Surrogate-model predictions

With surrogate HSE06, we obtain for the Ti-on-Si substitution and one Cr atom in an interstitial position on neighbouring sites in 4H-SiC [P63mc] a binding energy associated with Ti_Si(0) + Cr_i(+2) → Ti_Si–Cr_i(+2) of 0.65 eV.

Calculations on substitutional In on the Zr site as a nearest neighbour of Re at a site normally held by Zr in monoclinic ZrO2 with surrogate HSE06 yield a charge-conserving binding energy for In_Zr(-1) + Re_Zr(-1) → In_Zr–Re_Zr(-2) of -0.08 eV.

With ML-predicted HSE06, we obtain for the As_Si substitutional defect adjacent to Sb occupying one Si site in β-Si3N4 a stabilization energy of the pair in As_Si(+1) + Sb_Si(+1) → As_Si–Sb_Si(+2) of -0.56 eV.

Calculations on a nearest-neighbor pair of a silicon vacancy and silver replacing a silicon atom in silicon with ML-HSE06 yield a binding energy (positive if they attract) (Ag_Si(0) + v_Si(0) → Ag_Si–v_Si(0)) of 3.02 eV.

Calculations on K on Ga's site next to interstitial Mn in wurtzite GaN with ML-HSE06 yield a binding energy (positive if they attract) (Fermi level at mid-gap) of 2.7 eV.

Calculations on W on the Hf sublattice next to Li at an interstitial site in monoclinic HfO2 [P21/c] with ML-estimated HSE06 yield a stabilization energy of the pair in W_Hf(-1) + Li_i(+1) → W_Hf–Li_i(0) of 0.55 eV.

With surrogate HSE06, we obtain for a complex of Re on the La site and a Sr_La substitution in hexagonal La2O3 an energy lowering upon pairing, Re_La(-3) + Sr_La(-1) → Re_La–Sr_La(-4) of -0.24 eV.

With ML-predicted HSE06, we obtain for W occupying one Ga site paired with the H interstitial at nearest-neighbour distance in ZB GaAs a Fermi-level-dependent binding energy at the valence band's top of -0.01 eV.

With estimated HSE06, we obtain for a nearest-neighbor pair of an extra, interstitial Li atom and Ti on the Hf site in HfZrO4 [Pc] (an ordered alloy) a binding energy (positive if they attract) (Ti_Hf(+1) + Li_i(+1) → Ti_Hf–Li_i(+2)) of 0.28 eV.

Calculations on the 1NN complex of Sc at a site normally held by Al with the C interstitial in wurtzite AlN with ML-estimated HSE06 yield an association energy for Sc_Al(0) + C_i(0) → Sc_Al–C_i(0) of 0.54 eV.

With ML-predicted HSE06, we obtain for a complex of an extra Be atom between lattice sites and C occupying one F site at nearest-neighbour separation in fluorite CaF2 a defect-pair binding energy for C_F(-1) + Be_i(+2) → C_F–Be_i(+1) of 3.38 eV.

Calculations on Al on O's site next to La on Al's site in θ-Al2O3 with ML-HSE06 yield a pair binding energy at total charge -1 of 0.72 eV.

Calculations on the Zn_Hf substitutional defect paired with Ag at a site normally held by Hf at nearest-neighbour distance in HfSiO4 [I41/amd] with surrogate HSE06 yield a binding energy (attraction positive) for Ag_Hf(-1) + Zn_Hf(-1) → Ag_Hf–Zn_Hf(-2) of 0.43 eV.

With ML-estimated HSE06, we obtain for a Te atom occupying an O site next to an extra, interstitial O atom in α-quartz SiO2 [P3221] an association energy for Te_O(0) + O_i(0) → Te_O–O_i(0) of 2.91 eV.

With estimated HSE06, we obtain for a complex of Ca replacing a Ti atom and Si in place of one Ti atom in rutile TiO2 a binding energy for E_F pinned at the host's own trapped hole's level of 0.42 eV.